Learned estimates of DFT results for materials that may not exist (not simulated directly).

According to ML-r²SCAN with spin–orbit coupling, Ba<sub>2</sub>O(O<sub>2</sub>) [I4<sub>1</sub>/amd, no. 141] has a k-linear conduction-band spin-splitting coefficient of 0.0000 eV Å.
According to ML-r²SCAN with spin–orbit coupling, Li<sub>2</sub>SrThF<sub>8</sub> [R3, no. 146] has a k-linear conduction-band spin-splitting coefficient of 0.1075 eV Å.
According to ML-r²SCAN with spin–orbit coupling, Rb<sub>2</sub>Li<sub>2</sub>Mg<sub>2</sub>S<sub>5</sub> [Cmme, no. 67] has a k-linear conduction-band spin-splitting coefficient of 0.0000 eV Å.
At the ML-r²SCAN with spin–orbit coupling level, Sr<sub>2</sub>InBiSe<sub>5</sub> [Cmc2<sub>1</sub>, no. 36] shows a k-linear conduction-band spin-splitting coefficient of 0.2745 eV Å.
At the ML-r²SCAN with spin–orbit coupling level, ScP<sub>5</sub> [P2<sub>1</sub>/m, no. 11] shows a k-linear conduction-band spin-splitting coefficient of 0.0000 eV Å.
At the ML-r²SCAN with spin–orbit coupling level, ordered Cs<sub>0.5</sub>Li<sub>0.5</sub>Br [P4/nmm, no. 129] shows a k-linear conduction-band spin-splitting coefficient of 0.0000 eV Å.
According to ML-r²SCAN with spin–orbit coupling, Na<sub>2</sub>TaF<sub>7</sub> [C2/c, no. 15] has a k-linear conduction-band spin-splitting coefficient of 0.0000 eV Å.
At the ML-r²SCAN with spin–orbit coupling level, calcium diamide (Ca(NH<sub>2</sub>)<sub>2</sub>) [P-3, no. 147] shows a k-linear conduction-band spin-splitting coefficient of 0.0000 eV Å.